Surrogate-model predictions for real and hypothetical materials (not simulated directly)

crystal  space group  system  theory  remark  result
Zr₆PdAu₅ intermetallic  C2/m  -  ML-r²SCAN  -  incompressibility 140 GPa
Zn₃In₂Te₆ (zinc indium telluride)  Cm  Zn monovacancy, in the growth limit that most favours this defect  ML-r²SCAN+rVV10 with HSE06 band edges  further charges may be stable  defect formation enthalpy with the Fermi energy at midgap 0.49 eV
Ra₂CaH₆ (radium calcium hydride)  P3̄m1  -  ML-r²SCAN  -  CBM effective mass 0.52 m_0
Ce(111) on B-ended Mo2B(001) (CuAl2 structure)  -  -  ML-r²SCAN+rVV10  this method failed a lab check  work of interfacial separation per unit area 3.64 J/m²
S₃Hg₅Bi  P6̄2m  (112̄0) slab  ML-GGA-PBEsol  -  work function 4.43 eV
SiS₃  P4̄2₁m  P dopant on a S site  ML-DD-RSH-CAM  further charges may be stable  (0/-) thermodynamic transition level above the valence band edge 2.33 eV
CaPdIrO₆ (calcium palladium iridium oxide)  P31c  -  ML-r²SCAN  -  formation energy -1.24 eV per atom
P6/mmm SrAg5(0001) on P-4m2 AlInAs2(100) [zincblende (110)], fit 2  -  -  ML-r²SCAN+rVV10  this method failed a lab check  interface separation energy 1.27 J/m²